Machine-learning estimates for real and hypothetical materials:

With ML-r2SCAN+rVV10, we obtain for Mo4SeSO6 [P-6m2] a m$_{h}$* (DOS) of 2.55 m_e. Calculations on ZnSn$_{2}$O$_{5}$ [Cmcm] with ML-r²SCAN yield an electron polaron effective mass of 0.328 m_e. Calculations on Ca3PrBN4 [P63/m] with ML-r²SCAN yield an energy spacing of the two uppermost valence bands of 0.003 eV. Calculations on CaY$_{6}$Al$_{4}$CuAg$_{6}$ [C2/m] with ML-r²SCAN yield an E$_{coh}$ (SOC) of 3.84 eV atom⁻¹.